Predictions of a model fitted to DFT for known or invented materials (not first-principles results).

- AgCdNiF6 (silver cadmium nickel fluoride) (space group C2/c), (011) facet, from the bulk band edges: ML-DFT-HSE06 E_vac − E_VBM 8.42 eV
- GaSb/AlAs0.1875Sb0.8125, pseudomorphic on In0.125Al0.875Sb(001): ML-HSE06 with spin–orbit coupling (remark: this method failed a lab check) VBO (GaSb relative to AlAs0.1875Sb0.8125) 0.51 eV